Properties predicted by machine learning (not simulated directly):

We ran ML-r²SCAN+rVV10 on CuZn(110) on Li2CO3(001) (remark: this method failed a lab check) and found that its work of separation is 0.3 J/m².

We ran ML-r²SCAN+rVV10 on Ru(0001) on HfSiO4(100) (remark: this method failed a lab check) and found that its work of separation is 1.2 J/m².

When Bi(0001) on La2SiO5(100) is calculated with ML-r²SCAN+rVV10 (remark: this method failed a lab check), the work of separation is 0.4 J/m².

We ran ML-r²SCAN+rVV10 on Sr(111) on Sr-terminated SrMoO3(001) (remark: this method failed a lab check) and found that its work of separation is 1.0 J/m².

When TiN(001) on LaInO3(010) is calculated with ML-r²SCAN+rVV10 (remark: this method failed a lab check), the work of separation is 2.3 J/m².

When Zn(0001) on HfSiO4(100) is calculated with ML-r²SCAN+rVV10 (remark: this method failed a lab check), the work of separation is 0.5 J/m².

We ran ML-r²SCAN+rVV10 on Zn(0001) on MoSi2(101) (remark: this method failed a lab check) and found that its work of separation is 1.8 J/m².

When Sr(001) on AlF3(01−12) is calculated with ML-r²SCAN+rVV10 (remark: this method failed a lab check), the work of separation is 1.1 J/m².

We ran ML-r²SCAN+rVV10 on Tl(0001) on KCl(001) (remark: this method failed a lab check) and found that its work of separation is 0.2 J/m².

When Co(0001) on Ru-terminated RuSi(111) is calculated with ML-r²SCAN+rVV10 (remark: this method failed a lab check), the work of separation is 3.7 J/m².

We ran ML-r²SCAN+rVV10 on Pt(001) on Ti-terminated Ti2SC(0001) (remark: this method failed a lab check) and found that its work of separation is 6.1 J/m².

When K(110) on BN(110) (zinc blende structure) is calculated with ML-r²SCAN+rVV10 (remark: this method failed a lab check), the work of separation is 0.4 J/m².

When Ni(001) on NaTaO3(120) is calculated with ML-r²SCAN+rVV10 (remark: this method failed a lab check), the work of separation is 1.3 J/m².

We ran ML-r²SCAN+rVV10 on Sn(100) on Sr-terminated SrVO3(001) (remark: this method failed a lab check) and found that its work of separation is 0.7 J/m².

We ran ML-r²SCAN+rVV10 on Cu(111) on InTaO4(010) (remark: this method failed a lab check) and found that its work of separation is 1.3 J/m².

We ran ML-r²SCAN+rVV10 on NiAl(110) on PbWO4(101) (remark: this method failed a lab check) and found that its work of separation is 0.6 J/m².

We ran ML-r²SCAN+rVV10 on Ni(111) on Nb2C(01−12) (remark: this method failed a lab check) and found that its work of separation is 3.9 J/m².

When Co(0001) on Zr-terminated SrZrO3(101) is calculated with ML-r²SCAN+rVV10 (remark: this method failed a lab check), the work of separation is 1.5 J/m².

We ran ML-r²SCAN+rVV10 on AgMg(110) on ReO3(110) (rhenium trioxide structure) (remark: this method failed a lab check) and found that its work of separation is 1.8 J/m².

We ran ML-r²SCAN+rVV10 on Sb(0001) on VC(001) (remark: this method failed a lab check) and found that its work of separation is 0.6 J/m².

When Re(0001) on CoO-ended PtCoO2(01−11) (delafossite structure) is calculated with ML-r²SCAN+rVV10 (remark: this method failed a lab check), the work of separation is 3.3 J/m².

When CuAu(101) on ZnF2(100) is calculated with ML-r²SCAN+rVV10 (remark: this method failed a lab check), the work of separation is 0.5 J/m².

When Bi(0001) on PtCoO2(01−12) (delafossite structure) is calculated with ML-r²SCAN+rVV10 (remark: this method failed a lab check), the work of separation is 0.9 J/m².

When Ba(110) on WSi2(101) is calculated with ML-r²SCAN+rVV10 (remark: this method failed a lab check), the work of separation is 2.2 J/m².

We ran ML-r²SCAN+rVV10 on CuAu(101) on PdCoO2(01−12) (remark: this method failed a lab check) and found that its work of separation is 1.7 J/m².

We ran ML-r²SCAN+rVV10 on Ag(001) on BaF2(111) (remark: this method failed a lab check) and found that its work of separation is 0.4 J/m².

We ran ML-r²SCAN+rVV10 on Ni(111) on MoB(112) (α-MoB structure) (remark: this method failed a lab check) and found that its work of separation is 4.5 J/m².

When Y(0001) on Ni2Si(100) is calculated with ML-r²SCAN+rVV10 (remark: this method failed a lab check), the work of separation is 3.7 J/m².

When Cd(0001) on RhSi(001) is calculated with ML-r²SCAN+rVV10 (remark: this method failed a lab check), the work of separation is 1.5 J/m².

We ran ML-r²SCAN+rVV10 on CuPd(110) on La2SiO5(−101) (remark: this method failed a lab check) and found that its work of separation is 1.1 J/m².

We ran ML-r²SCAN+rVV10 on Bi(0001) on LiCl(001) (remark: this method failed a lab check) and found that its work of separation is 0.2 J/m².

When Cd(0001) on CaCO3(10−14) is calculated with ML-r²SCAN+rVV10 (remark: this method failed a lab check), the work of separation is 0.4 J/m².